Machine-learning estimates, not calculations

Task: estimate the ML-predicted HSE06 result for Ta at a site normally held by Al adjacent to the V_Al defect in sapphire (Al2O3).
Answer: fixed-charge binding energy (q = -2) 1.84 eV

Task: estimate the estimated HSE06 result for the Li interstitial adjacent to F occupying one O site in quartz-type GeO2.
Answer: reaction energy gain for F_O(-1) + Li_i(+1) → F_O–Li_i(0) 1.51 eV

Task: estimate the ML-predicted HSE06 result for N in place of one P atom next to Sr at an In site in zinc-blende InP in F-43m.
Answer: binding energy with the Fermi level at the conduction band's bottom 0.64 eV

Q: What does ML-predicted HSE06 give for one Mn atom in an interstitial position immediately neighbouring Au on the C sublattice in diamond?
A: The defect-pair binding energy for Au_C(0) + Mn_i(+1) → Au_C–Mn_i(+1) is 4.46 eV.